However they are worded, all statements below give machine-learned estimates of the named method's results, not calculations or measurements. Some random noise has been added.

Within the surrogate HSE06 approximation, the pairing energy (> 0 is attractive) for neutral defects for the S–Cd complex (S_i–Cd_Ge) in zinc blende Si0.5Ge0.5 (F-43m, cubic, alloy with ordered site occupancy) takes the value 1.3 eV.
Density functional theory with surrogate HSE06 puts the binding energy for neutral pair from neutral constituents (energy released on pairing) for the W–Au complex (Wᵢ–Au_Ge) in Ge at 1.6 eV.
In surrogate HSE06, the E_bind for neutral pair from neutral constituents (positive means attraction) associated with the Au–Bi complex (Au_{Ge}–Bi_{Ge}) in α-Ge is 1.2 eV.
The short answer is that the surrogate HSE06 binding energy (positive if they attract) (between neutral defects) for hafnium in an interstitial position next to tantalum at the silicon position in zinc-blende GeSi (chemically ordered alloy) is 1.6 eV.
The short answer is that the surrogate HSE06 neutral-interstitial binding energy for an interstitial Fe atom held at a single B4V defect in Si (elemental silicon) is 2.2 eV.
